amorphous Hf0.6Sm0.4O1.8 on 4H-SiC by ML-r2SCAN with hybrid band edges (remark: a learned potential made the glass; this method failed a lab check; 4f levels left out) => conduction band offset (insulator minus the semiconductor) 0.50 eV